Machine-learning estimates, not calculations

With estimated r2SCAN+rVV10, we obtain for Fm-3m La(111) on R3m MoS2(0001) (remark: this method failed a lab check: work of separation) a work of separation W_sep of 1.4 J m-2.